Estimates for ideal, clean interfaces

Q: What does surrogate r2SCAN+rVV10 give for P213 RuSi(110) on I-43d Th3Sb4(110)?
A: The ideal work of separation (W$_{sep}$) is 2.54 J/m^2.